Surrogate-model predictions

[estimated r²SCAN+rVV10] P-6m2 MoP(0001) on C2/m HgCdO2(010) (remark: this method failed a lab check: work of separation): work of separation = 3.57 J/m²
[estimated r²SCAN+rVV10] P3̄1c Ti₆O(101̄0) on a P6₃mc ZnO(101̄0) substrate (remark: this method failed a lab check: work of separation): work of separation = 3.37 J/m²
[estimated r²SCAN+rVV10] P4₂/mnm TiO₂(100) on a P3̄m1 Ho₂O₂Se(011̄1) substrate: work of separation = 0.89 J/m²
[estimated r²SCAN+rVV10] P4/mmm MnGa(001) on a P4/mmm MnIr(101) substrate: work of separation = 4.08 J/m²